{"compound": "CaSr/Al2O3, interfacial oxygen 4.5 nm⁻²", "method": "ML-r²SCAN", "remark": "a learned potential made the glass", "work of adhesion Wad for rigid separation [J m⁻²]": 2.54}
{"compound": "largely disordered TlZn/Al2O3", "method": "ML-r²SCAN", "remark": "a learned potential made the glass", "work of adhesion Wad for rigid separation [J m⁻²]": 0.49}
{"compound": "Hf3Mo on amorphous HfO2 with 2 O/nm² between them", "method": "ML-r²SCAN", "remark": "a learned potential made the glass", "work of adhesion Wad for rigid separation [J m⁻²]": 3.70}
{"compound": "ZnCa/HfO2", "method": "ML-r²SCAN", "remark": "a learned potential made the glass", "work of adhesion Wad for rigid separation [J m⁻²]": 2.59}
{"compound": "Ti3In on amorphous ZrO2", "method": "ML-r²SCAN", "remark": "a learned potential made the glass", "work of adhesion Wad for rigid separation [J m⁻²]": 3.35}
{"compound": "Cd3Rh/SiO2", "method": "ML-r²SCAN", "remark": "a learned potential made the glass", "work of adhesion Wad for rigid separation [J m⁻²]": 0.17}
{"compound": "Os3Hf/HfSiO4", "method": "ML-r²SCAN", "remark": "a learned potential made the glass", "work of adhesion Wad for rigid separation [J m⁻²]": 2.08}
{"compound": "TiPd on amorphous SiO2", "method": "ML-r²SCAN", "remark": "a learned potential made the glass", "work of adhesion Wad for rigid separation [J m⁻²]": 1.63}
{"compound": "largely disordered Y3Ru/Al2O3", "method": "ML-r²SCAN", "remark": "a learned potential made the glass", "work of adhesion Wad for rigid separation [J m⁻²]": 4.18}
{"compound": "crystalline Ta3Ni/HfO2, interfacial oxygen 4.5 nm⁻²", "method": "ML-r²SCAN", "remark": "a learned potential made the glass", "work of adhesion Wad for rigid separation [J m⁻²]": 3.39}
{"compound": "Zn3Y/Al2O3", "method": "ML-r²SCAN", "remark": "a learned potential made the glass", "work of adhesion Wad for rigid separation [J m⁻²]": 2.03}
{"compound": "crystalline VWC2/ZrO2, interfacial oxygen 7 nm⁻²", "method": "ML-r²SCAN", "remark": "a learned potential made the glass", "work of adhesion Wad for rigid separation [J m⁻²]": 2.89}
{"compound": "Rh3Ta on amorphous Al2O3", "method": "ML-r²SCAN", "remark": "a learned potential made the glass", "work of adhesion Wad for rigid separation [J m⁻²]": 1.69}
{"compound": "Cr3Ir/Al2O3", "method": "ML-r²SCAN", "remark": "a learned potential made the glass", "work of adhesion Wad for rigid separation [J m⁻²]": 2.35}
{"compound": "Mn3Sr/Al2O3", "method": "ML-r²SCAN", "remark": "a learned potential made the glass", "work of adhesion Wad for rigid separation [J m⁻²]": 1.99}
{"compound": "CoLa on amorphous HfSiO4", "method": "ML-r²SCAN", "remark": "a learned potential made the glass", "work of adhesion Wad for rigid separation [J m⁻²]": 2.03}
{"compound": "crystalline Zr/ZrO2, interfacial oxygen 4.5 nm⁻²", "method": "ML-r²SCAN", "remark": "a learned potential made the glass", "work of adhesion Wad for rigid separation [J m⁻²]": 3.85}
{"compound": "largely disordered NiTl/HfO2", "method": "ML-r²SCAN", "remark": "a learned potential made the glass", "work of adhesion Wad for rigid separation [J m⁻²]": 0.49}
{"compound": "IrW/HfSiO4", "method": "ML-r²SCAN", "remark": "a learned potential made the glass", "work of adhesion Wad for rigid separation [J m⁻²]": 1.55}
{"compound": "crystalline W3AlC4/HfO2, interfacial oxygen 4.5 nm⁻²", "method": "ML-r²SCAN", "remark": "a learned potential made the glass", "work of adhesion Wad for rigid separation [J m⁻²]": 3.31}
{"compound": "crystalline Ti3YN4 on amorphous HfO2", "method": "ML-r²SCAN", "remark": "a learned potential made the glass", "work of adhesion Wad for rigid separation [J m⁻²]": 1.99}
{"compound": "Ba3Pt/SiO2", "method": "ML-r²SCAN", "remark": "a learned potential made the glass", "work of adhesion Wad for rigid separation [J m⁻²]": 2.36}
{"compound": "crystalline Ta3AlN4/ZrO2, interfacial oxygen 2 nm⁻²", "method": "ML-r²SCAN", "remark": "a learned potential made the glass", "work of adhesion Wad for rigid separation [J m⁻²]": 3.46}
{"compound": "Ru3Sn/SiO2", "method": "ML-r²SCAN", "remark": "a learned potential made the glass", "work of adhesion Wad for rigid separation [J m⁻²]": 0.18}
{"compound": "Hf3Pt/ZrO2, interfacial oxygen 4.5 nm⁻²", "method": "ML-r²SCAN", "remark": "a learned potential made the glass", "work of adhesion Wad for rigid separation [J m⁻²]": 4.25}
{"compound": "crystalline AlN on amorphous ZrO2 with 4.5 O/nm² between them", "method": "ML-r²SCAN", "remark": "a learned potential made the glass", "work of adhesion Wad for rigid separation [J m⁻²]": 4.62}
{"compound": "Ba3Cd/ZrO2, interfacial oxygen 7 nm⁻²", "method": "ML-r²SCAN", "remark": "a learned potential made the glass", "work of adhesion Wad for rigid separation [J m⁻²]": 3.17}
{"compound": "Co3Al/ZrO2, interfacial oxygen 7 nm⁻²", "method": "ML-r²SCAN", "remark": "a learned potential made the glass", "work of adhesion Wad for rigid separation [J m⁻²]": 3.36}
{"compound": "largely disordered PbW/Al2O3", "method": "ML-r²SCAN", "remark": "a learned potential made the glass", "work of adhesion Wad for rigid separation [J m⁻²]": 0.52}
{"compound": "largely disordered CrZr/HfSiO4, interfacial oxygen 2 nm⁻²", "method": "ML-r²SCAN", "remark": "a learned potential made the glass", "work of adhesion Wad for rigid separation [J m⁻²]": 2.83}
{"compound": "crystalline Mo3Al/HfO2", "method": "ML-r²SCAN", "remark": "a learned potential made the glass", "work of adhesion Wad for rigid separation [J m⁻²]": 2.41}
{"compound": "TaAu3/ZrO2", "method": "ML-r²SCAN", "remark": "a learned potential made the glass", "work of adhesion Wad for rigid separation [J m⁻²]": 1.12}